Approximate values from a learned model for materials that may not exist.

## C$_{14}$Li$_8$Ag$_2$N$_6$O (C2/c), N monovacancy (VN)
ML-HSE06 results
remark: further charges may be stable
trap level E$_t$ − E$_v$ (1-/0): 2.7 eV

## silver bismuth telluride (I$\bar{4}$2d), Bi-on-Te antisite defect (BiTe)
ML-r2SCAN+rVV10 with HSE06 band edges results
remark: further charges may be stable
trap level E$_t$ − E$_v$ (1-/0): 0.2 eV